A fitted model's guesses for materials that may not exist (not simulated directly):

Calculations on La3Pd2Ti2N3 (space group I4/mmm) with ML-DFT-r2SCAN yield an estimated bandgap of 0.0 eV.
With ML-RPBE, we obtain for a (11-20) slab of TlMo6S8 (space group R-3, No. 148) a H adsorption energy (RPBE) of 0.2 eV.
Calculations on Ga on Ca's site in Ca3ZrSi2O9 (space group P21/c) (in the growth that favours it most) with ML-r2SCAN with HSE06 band edges (remark: further charges may be stable) yield a formation energy (E_F = E_g/2) of 1.1 eV.
Calculations on a (0001) slab of TlMg2SbSe6 (space group R-3, No. 148) with ML-DFT-r2SCAN yield a surface energy of 0.1 J m⁻².
Calculations on In0.3125Ga0.6875As0.25Sb0.75/In0.5Al0.125Ga0.375P on GaAs(001) with ML-HSE06 with spin–orbit coupling (remark: this method failed a lab check) yield a band offset VBM(first layer) − VBM(second layer) of 1.6 eV.
With ML-DFT-r2SCAN, we obtain for KRaAs (space group Pmc21, No. 26) a formation enthalpy of -0.9 eV atom⁻¹.
With ML-r2SCAN+rVV10 with HSE06 band edges, we obtain for Ca3AsN (100) contacted by iridium oxide (100) (remark: this method failed a lab check) an electron injection barrier of 1.6 eV.
Calculations on Mg3P2O8 (011) on top of tin dioxide (101) with ML-r2SCAN+rVV10 with HSE06 band edges yield a band offset VBM(film) − VBM(substrate) of -0.3 eV.